Estimated by a model fitted to DFT

zinc-blende AlAs (space group F-43m), migration of the bromine interstitial, charge state +1
functional: ML-estimated HSE06
migration barrier: 1.34 eV

rhombohedral FOY (space group R-3m), migration of the palladium interstitial, charge state 0
functional: ML-estimated HSE06
migration barrier: 1.16 eV

bixbyite O₃Sc₂ (space group Ia-3), boron–vacancy pair moving on the scandium sublattice, charge state -3
functional: ML-predicted HSE06
migration barrier: 2.17 eV

rhombohedral AlLaO₃ (space group R-3c), migration of the chromium interstitial, charge state 0
functional: ML-estimated r2SCAN
migration barrier: 1.27 eV

bulk 2H-Se₂W (space group P6₃/mmc), migration of the chromium interstitial, charge state +1
functional: surrogate r2SCAN
migration barrier: 1.05 eV

diamond-cubic Ge (space group Fd-3m), silicon–vacancy pair moving on the germanium sublattice, charge state -2
functional: ML-estimated r2SCAN
migration barrier: 1.14 eV

HfZrO4 (space group Pc), Cu migration by the interstitial mechanism, ordered ferroelectric, charge +1
functional: estimated r2SCAN
migration barrier: 1.17 eV

zinc-blende GaSb (space group F-43m), calcium–vacancy pair moving on the gallium sublattice, charge state -2
functional: surrogate r2SCAN
migration barrier: 2.05 eV

ZnO (space group P63mc), Pd migration by the interstitial mechanism, wurtzite, charge +2
functional: ML-estimated r2SCAN
migration barrier: 1.01 eV

zinc-blende InP (space group F-43m), migration of the nitrogen interstitial, charge state -1
functional: surrogate r2SCAN
migration barrier: 1.52 eV

β-Ga₂O₃ (space group C2/m), migration of the helium interstitial, charge state 0
functional: surrogate r2SCAN
migration barrier: 0.54 eV

orthorhombic F₃Y (space group Pnma), migration of the tantalum interstitial, charge state +2
functional: ML-estimated HSE06
migration barrier: 1.72 eV

tetragonal O₂Zr (space group P4₂/nmc), selenium–vacancy pair moving on the oxygen sublattice, charge state 0
functional: ML-r2SCAN
migration barrier: 2.73 eV

fluorite-type CaF₂ (space group Fm-3m), tin–vacancy pair moving on the calcium sublattice, charge state 0
functional: ML-predicted HSE06
migration barrier: 2.45 eV

3C-CSi (space group F-43m), migration of the phosphorus interstitial, charge state 0
functional: surrogate r2SCAN
migration barrier: 1.58 eV

orthorhombic N₂OSi₂ (space group Cmc2₁), migration of the chromium interstitial, charge state +3
functional: ML-estimated r2SCAN
migration barrier: 0.72 eV

diamond-cubic Si (space group Fd-3m), migration of the ruthenium interstitial, charge state +1
functional: ML-estimated r2SCAN
migration barrier: 0.85 eV

Si3N4 (space group P63/m), Ta migration by the interstitial mechanism, β-phase, charge +1
functional: ML-predicted r2SCAN
migration barrier: 0.98 eV

bixbyite In₂O₃ (space group Ia-3), migration of the ruthenium interstitial, charge state +3
functional: ML-estimated HSE06
migration barrier: 1.68 eV

TaN (space group P-6m2), Ga migration by the vacancy mechanism, WC-type, on N's site, paired with a vacancy of N
functional: estimated r2SCAN
migration barrier: 5.12 eV

polar orthorhombic HfO₂ (space group Pca2₁), migration of the nitrogen interstitial, charge state +1
functional: surrogate r2SCAN
migration barrier: 1.28 eV

Ir (space group Fm-3m), Ag migration by the vacancy mechanism, fcc, on Ir's site, paired with a vacancy of Ir
functional: ML-r2SCAN
migration barrier: 2.5 eV

SiO2 (space group P3221), C migration by the interstitial mechanism, α-quartz, charge -2
functional: surrogate r2SCAN
migration barrier: 1.99 eV

C54 Si₂Ti (space group Fddd), aluminum–vacancy pair moving on the silicon sublattice
functional: ML-estimated r2SCAN
migration barrier: 1.05 eV

zinc-blende TeZn (space group F-43m), iron–vacancy pair moving on the zinc sublattice, charge state -3
functional: surrogate HSE06
migration barrier: 1.24 eV

wurtzite BeO (space group P6₃mc), iron–vacancy pair moving on the beryllium sublattice, charge state -3
functional: ML-estimated r2SCAN
migration barrier: 2.03 eV

ZnS (space group F-43m), Co migration by the interstitial mechanism, zinc-blende, charge 0
functional: estimated HSE06
migration barrier: 0.42 eV

ordered zinc-blende Si₀.₅Ge₀.₅ (space group F-43m), migration of the sulfur interstitial, charge state -2
functional: estimated HSE06
migration barrier: 1.31 eV

rock-salt MgO (space group Fm-3m), migration of the carbon interstitial, charge state +2
functional: surrogate r2SCAN
migration barrier: 2.3 eV

SrTiO3 (space group I4/mcm), F migration by the vacancy mechanism, tetragonal, on O's site, paired with a vacancy of O, charge +1
functional: ML-HSE06
migration barrier: 2.04 eV

rhombohedral LiO₃Ta (space group R3c), migration of the argon interstitial, charge state 0
functional: estimated HSE06
migration barrier: 0.92 eV

diamond-cubic C (space group Fd-3m), antimony–vacancy pair moving on the carbon sublattice, charge state -2
functional: ML-estimated r2SCAN
migration barrier: 9.12 eV